Machine-learning estimates, not calculations

Q: What does ML-estimated r²SCAN+rVV10 give for Sc2C (0001) with an YGe3 (001) overlayer?
A: The interface separation energy is 2.6 J/m^2.

Q: What does ML-estimated r²SCAN+rVV10 give for CuRhO2 (01-12) with a SnF3 (100) overlayer?
A: The interface separation energy is 0.7 J/m^2.

Task: estimate the ML-estimated r²SCAN+rVV10 result for Na3Sb (10-10) with a Pt (111) overlayer (remark: this method failed a lab check: work of separation).
Answer: interface separation energy 1.5 J/m^2

Q: What does ML-estimated r²SCAN+rVV10 give for YNiBi (110) with a Cu3TaSe4 (110) overlayer?
A: The interface separation energy is 1.2 J/m^2.

Task: estimate the ML-estimated r²SCAN+rVV10 result for Pm-3m TaIr3(111) on Fm-3m Cs2GeF6(111) (remark: this method failed a lab check: work of separation).
Answer: interface separation energy 0.4 J/m^2

Task: estimate the ML-estimated r²SCAN+rVV10 result for Y2C (0001) with a LaGa2 (0001) overlayer.
Answer: interface separation energy 2.8 J/m^2

Q: What does ML-estimated r²SCAN+rVV10 give for P4/mmm MnIr(110) on R-3c Ga2O3(10-11) (remark: this method failed a lab check: work of separation)?
A: The interface separation energy is 2.2 J/m^2.

Q: What does ML-estimated r²SCAN+rVV10 give for the Cu (001)/OsB2 (210) (ruthenium diboride structure) interface (remark: this method has passed no lab check, and failed one on pairs that react)?
A: The work of interfacial separation per unit area is 3.2 J/m^2.

Q: What does ML-estimated r²SCAN+rVV10 give for Fm-3m Al(111) on R-3 Y6WO12(10-11) (remark: this method failed a lab check: work of separation)?
A: The interface separation energy is 1.6 J/m^2.

Q: What does ML-estimated r²SCAN+rVV10 give for K3P (10-10) with a NiSb (10-10) overlayer (remark: this method failed a lab check: work of separation)?
A: The interface separation energy is 0.8 J/m^2.

Q: What does ML-estimated r²SCAN+rVV10 give for NdS2 (010) with a Rb2HgO2 (001) overlayer?
A: The interface separation energy is 0.6 J/m^2.

Q: What does ML-estimated r²SCAN+rVV10 give for ZrSi2 (021) with a V (110) overlayer?
A: The interface separation energy is 4.2 J/m^2.

Q: What does ML-estimated r²SCAN+rVV10 give for SiC2N4 (111) with a HfMo2 (111) overlayer (remark: this method failed a lab check: work of separation)?
A: The interface separation energy is 2.3 J/m^2.

Q: What does ML-estimated r²SCAN+rVV10 give for Ti3AlC2 (0001) with a Ba3SnO (100) overlayer?
A: The interface separation energy is 2.1 J/m^2.

Q: What does ML-estimated r²SCAN+rVV10 give for CaF2 (110) with a Ti8Se3 (001) overlayer (remark: this method failed a lab check: work of separation)?
A: The interface separation energy is 0.9 J/m^2.

Q: What does ML-estimated r²SCAN+rVV10 give for PdGe (111) with an YB6 (110) overlayer?
A: The interface separation energy is 2.4 J/m^2.

Q: What does ML-estimated r²SCAN+rVV10 give for Rb2SnCl6 (111) with an Ir (111) overlayer (remark: this method failed a lab check: work of separation)?
A: The interface separation energy is 0.5 J/m^2.

Task: estimate the ML-estimated r²SCAN+rVV10 result for FeSi (100) with a Ca2PI (0001) overlayer.
Answer: interface separation energy 0.5 J/m^2

Task: estimate the ML-estimated r²SCAN+rVV10 result for KPrS2 (10-14) with a TaB2 (10-12) overlayer (remark: this method failed a lab check: work of separation).
Answer: interface separation energy 1.4 J/m^2

Task: estimate the ML-estimated r²SCAN+rVV10 result for P42/mnm RuO2(101) on I4/mcm Mo2B(001).
Answer: interface separation energy 4.6 J/m^2

Q: What does ML-estimated r²SCAN+rVV10 give for MnF2 (100) with a BaZnF4 (010) overlayer?
A: The interface separation energy is 0.5 J/m^2.

Q: What does ML-estimated r²SCAN+rVV10 give for YNiBi (110) with a BaPd (010) overlayer (remark: this method failed a lab check: work of separation)?
A: The interface separation energy is 1.2 J/m^2.

Q: What does ML-estimated r²SCAN+rVV10 give for V3S (110) with a NbP (001) overlayer?
A: The interface separation energy is 3.8 J/m^2.

Task: estimate the ML-estimated r²SCAN+rVV10 result for R-3m HgIn(01-12) on Pnma Ca2Si(001) (remark: this method failed a lab check: work of separation).
Answer: interface separation energy 1.4 J/m^2